Estimates, from a fitted model

For each compound: ML-estimated band gap [eV]; ML-estimated Debye temperature [kelvins]; ML-estimated volume per atom [Å³ per atom]
NaNiTlTe₂S₃, 1.10 183 24.5
ZrLa2Te2Se3O6, 2.03 264 19.76
Ca4GeS6, 3.12 340 22.9
Li₂Si₁.₂Ge₀.₈S₅, 3.45 330 20.7
YCoSb5O10, 2.45 293 15.59
B2La0.5MoO9Pr1.5, 3.50 410 12.67
Hf₀.₂₅Zr₀.₇₅TiO₄, 3.51 549 11.16
Cd₀.₂₃Zn₀.₇₇Se, 2.33 247 23.9
Na3CsTe2, 2.68 165 36.0
Ge0.28Te0.2Pb0.72S0.8, 0.91 180 26.5
Ce0.65Sm0.35O1.9, 3.16 434 13.64
Cr₂Se₅, 0.60 241 20.6
CrCoO3 (R-3c), 1.23 548 9.65
La0.14Sr0.86SO3, 5.80 347 14.68
Zn₀.₈₅Mn₀.₁₅S (F4̄3m), 3.49 321 20.0
La₁₀Se₁₃.₈S₀.₂O, 2.07 232 26.6
Y₃P₄, 0.95 391 21.2
Rb₄Pd₃Cl₁₀, 1.74 159 29.2
MnZn(SnN₂)₂, 1.30 446 12.70
CsPbI0.77Br2.23, 2.23 115 40.5
Si₂RbCu₃S₅, 3.04 306 20.2
Ag₃As₀.₉₅Sb₀.₀₅S₃, 2.05 137 21.2
LiMgAsO₃, 4.81 466 11.94
K₀.₄Li₀.₆SbS₂, 1.71 207 24.4